A fitted model's guesses (not simulated directly):

We ran ML-r²SCAN on Rb2Bi4Ru2O5F12 (Cccm) and found that its effective mass of a hole (m*_h) is 8.4 m_e.